La3Sc3Cu4Ag4 (C2/m) | ML-r²SCAN | plasma frequency 2.7 eV
α-In₂Se₃ monolayer (octahedral In down) supported on Pd(100) | ML-r2SCAN+rVV10 | work of separation without relaxation 2.1 J/m^2
C₄H₃LiN₂O (No. 14) | ML-r2SCAN+rVV10 (remark: without LO-TO splitting) | maximum zone-center phonon frequency (no LO-TO splitting) 3465 cm⁻¹
Pb₀.₅₆Bi₀.₂₃Ti₀.₂₁O₁.₃₃ glass | ML-r²SCAN (remark: a learned potential made the glass) | ε(0) 22